Machine-learning estimates, not calculations

- hexagonal ZnO(11-20) with an α-Pa(101) overlayer: surrogate r2SCAN+rVV10 (remark: this method failed a lab check: work of separation) work of interfacial separation 3.41 J/m²
- cubic TiN(100) with a cubic Sr3SnO(110) overlayer: surrogate r2SCAN+rVV10 work of interfacial separation 0.61 J/m²
- rhombohedral CdCl2(0001) with an AuCu3-type TmIn3(111) overlayer: surrogate r2SCAN+rVV10 (remark: this method failed a lab check: work of separation) work of interfacial separation 0.42 J/m²
- orthorhombic InI(010) with a cubic ScS(100) overlayer: surrogate r2SCAN+rVV10 (remark: this method failed a lab check: work of separation) work of interfacial separation 0.5 J/m²
- cubic ZnS(110) with a trigonal TiTe2(0001) overlayer: surrogate r2SCAN+rVV10 (remark: this method failed a lab check: work of separation) work of interfacial separation 0.22 J/m²
- P63/mmc Tm(10-11) on P6222 NbGe2(10-10): surrogate r2SCAN+rVV10 work of interfacial separation 3.25 J/m²
- Ruddlesden-Popper Ca3Ti2O7(100) with a tetragonal Cu2ZnGeSe4(001) overlayer: surrogate r2SCAN+rVV10 work of interfacial separation 0.93 J/m²
- rhombohedral La2GeI2(0001) with a rhombohedral NiCl2(0001) overlayer: surrogate r2SCAN+rVV10 work of interfacial separation 0.19 J/m²